Surrogate-model predictions

When the zinc-blende BeTe (110)/tetragonal InGaSb$_2$ (100) [zincblende (110)] interface is calculated with ML-r²SCAN+rVV10, the ideal work of separation is 0.3 J/m².
We ran ML-r²SCAN+rVV10 on P4/mmm Sr2Nb5O9(001) on Fm-3m YSb(100) and found that its ideal work of separation is 0.88 J/m².
When the α-Ti$_3$AlC$_2$ (0001)/fcc Co (111) interface is calculated with ML-r²SCAN+rVV10, the ideal work of separation is 5.04 J/m².
When the pyrite-type PtAs$_2$ (100)/zinc-blende AlSb (100) interface is calculated with ML-r²SCAN+rVV10, the ideal work of separation is 1.53 J/m².
We ran ML-r²SCAN+rVV10 on the orthorhombic Pd$_2$B (101)/rhombohedral BaTiO$_3$ (11-20) interface (remark: this method failed a lab check: work of separation) and found that its ideal work of separation is 1.07 J/m².
We ran ML-r²SCAN+rVV10 on R-3m CuAlO2(01-12) on F-43m GaN(100) and found that its ideal work of separation is 1.89 J/m².
We ran ML-r²SCAN+rVV10 on Fm-3m Co2FeAl(111) on P4/nmm BaZrN2(001) (remark: this method failed a lab check: work of separation) and found that its ideal work of separation is 1.02 J/m².
We ran ML-r²SCAN+rVV10 on Fm-3m Co2MnSi(110) on F-43m SiC(110) (remark: this method failed a lab check: work of separation) and found that its ideal work of separation is 3.2 J/m².